At the ML-r2SCAN with HSE06 band edges level, PtGa2 on β-Ga2O3(100) (remark: this method failed a lab check) shows an electron injection barrier of 0.54 eV.